# Machine-learning estimates for materials that may not exist (not first-principles results)

[ML-r2SCAN meta-GGA] Cr7GeHg7Sn3 [P312]: estimated E_gap = 0.00 eV